Estimated by a model fitted to DFT

Crystal	Symmetry	Case	Method	Remark	Result
wurtzite GaN	-	Cr_i-Ga_i complex	ML-predicted HSE06	shallow levels aren't counted	ε(+2/+1) − E_V 2.05 eV
wurtzite AlN	-	Mn_Al-K_i complex	ML-estimated HSE06	shallow levels aren't counted	(+1/0) level measured from the valence band maximum 1.77 eV
HfZrO4	Pc	P occupying one O site directly beside Li occupying one Hf site, an ordered alloy	surrogate HSE06	shallow levels aren't counted	+4/+2 level relative to the VBM 1.9 eV
α-quartz SiO2	-	complex of barium on the silicon site and phosphorus at a silicon site	estimated HSE06	shallow levels aren't counted	+1/0 ionization level above the VBM 1.8 eV